Estimated by a model fitted to DFT

{"formula": "bulk 2H-MoS2", "case": "As_Mo-Ti_Mo pair", "xc": "ML-predicted HSE06", "remark": "shallow levels aren't counted", "transition level above valence band (-2/-3) [eV]": 1.22}
{"formula": "zinc-blende GaAs", "case": "Cr_i-O_i pair", "xc": "ML-HSE06", "remark": "shallow levels aren't counted", "ε(+2/+1) above the valence band maximum [eV]": 0.2}